Surrogate-model predictions

B on Ga's site next to B on Ga's site in wurtzite GaN in P63mc was studied in ML-predicted HSE06, where its binding energy, neutral complex from neutral partners equals -0.05 eV.
The Ca_Hf-Fe_i pair in monoclinic HfO2 was studied in ML-predicted HSE06, where its energy gain upon Ca_Hf(-2) + Fe_i(+3) → Ca_Hf–Fe_i(+1) equals 2.1 eV.
Within surrogate HSE06, a nearest-neighbor pair of a K_i interstitial and a Cl_C substitution in 4H-SiC is found to have a binding energy (positive if they attract) (Fermi level at the conduction band's bottom) of 1.16 eV.
Within ML-HSE06, the nearest-neighbour configuration of Sn on the Ga sublattice and the Cu interstitial in beta-Ga2O3 in C2/m is found to have an energy lowering upon pairing, Sn_Ga(+1) + Cu_i(-1) → Sn_Ga–Cu_i(0) of 0.8 eV.
C on O's site next to interstitial Fe in alpha-Al2O3 in R-3c was studied in ML-HSE06, where its complex binding energy for total charge +8 equals -2.71 eV.